| crystal | symmetry | method | polaron mass for holes [m_0] |
|---|---|---|---|
| As2 Ba1 Mg2 Sb4 Sr6 | P-3, trigonal | ML-r2SCAN+rVV10 and r2SCAN | 0.52 |
| Ca1 Se4 Tm2 | Pnma, orthorhombic | ML-r²SCAN | 0.99 |
| Be1 Cd1 Hg2 Te6 Zn2 | Pm, monoclinic | ML-r2SCAN+rVV10 and r2SCAN | 0.41 |
| Ba3Y2WO9 | Pna21 | ML-r²SCAN | 10.7 |